None of the values below was calculated or measured; each is a machine-learned estimate of what the named method would yield. Some random noise has been added.

Based on surrogate r2SCAN+rVV10, the relaxed film-substrate work of separation for the NiAl(110)/MoB(110) stack with O at an areal density of 7.2 nm^-2 between the layers (remark: this method has passed no lab check, and failed one on pairs that react) is estimated at 1.89 J/m².
Going by surrogate r²SCAN, the work of separation (relaxed separated slabs minus the joined interface, per unit area, with the impurity on its preferred side) for a layer of In(101) on a substrate of Al-terminated AlB$_{2}$(0001) with N at 0.57 monolayer coverage sandwiched between them (remark: not checked against measurements) should be about 0.9 J/m².
Surrogate r²SCAN | OsO$_{2}$(101) covered first with 3.1e14 Mn atoms per square centimetre and then with Ag(111) (remark: not checked against measurements) | relaxed work of separation (impurity left on the energetically preferred surface) | 1.0 J/m²
Q: What is the surrogate r2SCAN+rVV10 work of separation (relaxed, with the impurity staying on whichever surface gives the lower energy) for the interface between Rh(111) and tetragonal zirconia-type HfO$_{2}$(001) containing 6.5 atoms of Cr per square nanometre (remark: this method failed a lab check: a work of adhesion's change between two substrates)? A: about 2.2 J/m².
